ML-r²SCAN+rVV10 with HSE06 band edges gives Fm-3m LaMg3(111) on F-43m CdSe(110) (remark: this method failed a lab check) a φBn of -0.27 eV.
ML-r²SCAN predicts that Au2Bi5Sc (#71) has a bulk modulus K of 55 GPa.
ML-r²SCAN gives SrZnSnGeN4 (Pc) a shear modulus of elasticity of 59 GPa.
ML-r²SCAN gives an Yb3Si5 contact on O-terminated diamond(110) a γ_int of -2.74 J m-2.
ML-HSE gives the (110) face of WNiO4 (#141) (from the bulk band edges) a VBM depth below vacuum of 9.00 eV.
ML-r²SCAN+rVV10 gives SnCu2BaSe4 (#152) a hole effective mass mh* of 0.98 m_0.
ML-r²SCAN predicts that NiAg15Se16 (#69) has a formation energy of -0.09 eV per atom.
ML-r²SCAN+rVV10 gives GeS2 (#164) a mean κ_lat at 300 K with no phonon–isotope scattering (r2SCAN phonon BTE) of 10.1 W/(m K).